crystal; space group; case; method; energy of formation [eV]
Ba2RhAuN; P4/mmm; neutral N vacancy, N-rich; ML-DFT-r2SCAN; 2.7
Al₈BC₄Ti₁₈; Immm, #71; neutral carbon vacancy, carbon-rich environment; ML-DFT-r2SCAN; 2.5
GaMg₂Th; Pnma, #62; neutral thorium vacancy, thorium-rich environment; ML-DFT-r2SCAN; 2.4
Ga₂InNi; Cmcm, #63; neutral gallium vacancy, gallium-rich environment; ML-DFT-r2SCAN; 0.6
MnSi₂Th; P321, #150; neutral silicon vacancy, silicon-rich environment; ML-DFT-r2SCAN; 1.6
RuSi₂Sr; P2₁/m, #11; neutral strontium vacancy, strontium-rich environment; ML-DFT-r2SCAN; 3.3
AgAlCa₃Sb₂Se₂; P2/m, #10; neutral selenium vacancy, selenium-rich environment; ML-DFT-HSE06; 4.8
CF₈Sn; P2₁/c, #14; neutral carbon vacancy, carbon-rich environment; ML-DFT-r2SCAN; 10.5